Surrogate-model predictions

Calculations on Al(111) on GeO2(101) (rutile structure) with ML-r2SCAN+rVV10 (remark: this method failed a lab check: a work of adhesion's change between two substrates) yield an interface separation energy of 2.35 J m-2.

Calculations on I4/mcm CuAl2(110) on P63/mmc BaAgSb(0001) with ML-r2SCAN+rVV10 (remark: this method failed a lab check: work of separation) yield a work of separation per unit area of 0.88 J m-2.